Surrogate-model predictions

Within ML-predicted r²SCAN+rVV10, Ca(111) deposited on Ta$_{2}$B(101) (remark: this method has passed no lab check, and failed one on pairs that react) is found to have a work of separation of 2.3 J/m².

Within ML-predicted r²SCAN+rVV10, β-Mo$_{2}$N(001) grown on rhombohedral SrNiF$_{6}$(11$\bar{2}$0) (remark: this method failed a lab check: work of separation) is found to have a work of separation of 3.47 J/m².

Within ML-predicted r²SCAN+rVV10, P6/mmm AlB2(10-11) on Im-3m Li(100) is found to have a work of separation of 1.92 J/m².

Within ML-predicted r²SCAN+rVV10, P63/mmc Sr(10-11) on Fm-3m Pt(111) is found to have a work of separation of 3.08 J/m².

Within ML-predicted r²SCAN+rVV10, hexagonal MoC(10$\bar{1}$0) grown on cubic NiAl(110) is found to have a work of separation of 4.01 J/m².

P-31c Ti3O(10-10) on Pnma PbBr2(001) was studied in ML-predicted r²SCAN+rVV10 (remark: this method failed a lab check: work of separation), where its work of separation equals 1.55 J/m².

orthorhombic Co$_{2}$Si(100) grown on cubic LaCd(100) was studied in ML-predicted r²SCAN+rVV10, where its work of separation equals 3.95 J/m².

tetragonal Ba$_{2}$Nb$_{5}$O$_{9}$(001) grown on tetragonal CuMnAs(001) was studied in ML-predicted r²SCAN+rVV10, where its work of separation equals 1.43 J/m².

Within ML-predicted r²SCAN+rVV10, rhombohedral CuGaO$_{2}$(01$\bar{1}$2) grown on tetragonal CuBSe$_{2}$(110) is found to have a work of separation of 0.47 J/m².

Within ML-predicted r²SCAN+rVV10, cubic CoAl(100) grown on cubic Ge(111) (remark: this method failed a lab check: work of separation) is found to have a work of separation of 4.02 J/m².

P63/mmc Os(10-10) on Pm-3m LaZn(111) was studied in ML-predicted r²SCAN+rVV10, where its work of separation equals 3.79 J/m².

cubic ScB$_{12}$(111) grown on C15 NdMg$_{2}$(111) was studied in ML-predicted r²SCAN+rVV10, where its work of separation equals 3.86 J/m².

cubic Ca(100) grown on cubic YP(100) was studied in ML-predicted r²SCAN+rVV10, where its work of separation equals 1.28 J/m².

CuPd(110) deposited on Nb$_{2}$O$_{5}$(110) was studied in ML-predicted r²SCAN+rVV10 (remark: this method failed a lab check: a work of adhesion's change between two substrates), where its work of separation equals 1.13 J/m².

cubic V$_{3}$Sn(100) grown on cubic HfN(100) was studied in ML-predicted r²SCAN+rVV10, where its work of separation equals 3.15 J/m².

rock-salt TbAs(100) grown on orthorhombic Sr$_{3}$As$_{4}$(110) was studied in ML-predicted r²SCAN+rVV10 (remark: this method failed a lab check: work of separation), where its work of separation equals 0.88 J/m².